{"compound": "Y3Zn9Sn2", "space_group": "Immm", "method": "ML-HSE", "predicted band gap [eV]": 0.00}
{"compound": "P4ON6", "space_group": "Pnnm", "method": "an ML model of an optimally tuned hybrid", "predicted band gap [eV]": 7.25}
{"compound": "LuZnPO", "space_group": "R-3m", "method": "ML-HSE", "predicted band gap [eV]": 1.86}
{"compound": "Sc2Ti6Te17Ir2Pt2", "space_group": "P4/mbm", "method": "ML-HSE", "predicted band gap [eV]": 0.07}